Machine-learning estimates for materials that may not exist (not calculations):

[ML-r2SCAN] orthorhombic CrPd5 (No. 65): bulk modulus = 173 GPa
[ML-r2SCAN] monoclinic Cr2MnO5 (No. 12): bulk modulus = 181 GPa
[ML-r2SCAN] trigonal Ba2CaPd (No. 156): bulk modulus = 13.4 GPa
[ML-r2SCAN] YTaSe4 (C2/c): bulk modulus = 23.5 GPa
[ML-r2SCAN] cubic PCo2Pd (No. 225): bulk modulus = 200 GPa
[ML-r2SCAN] trigonal LaRhMoO6 (No. 163): bulk modulus = 148 GPa
[ML-r2SCAN] cubic Hf2MgOsO6 (No. 225): bulk modulus = 227 GPa
[ML-r2SCAN+U] Ti4V(PO4)6 (R-3): bulk modulus = 113 GPa
[ML-r2SCAN] monoclinic Pd8CuAg2 (No. 12): bulk modulus = 166 GPa
[ML-r2SCAN+D4] tetragonal Nb2CBr2 (No. 86): bulk modulus = 45.2 GPa
[ML-r2SCAN+rVV10] TiVBi6Te6 (P2/m): bulk modulus = 38.5 GPa
[ML-LDA] hexagonal U5Ge4 (No. 193): bulk modulus = 117 GPa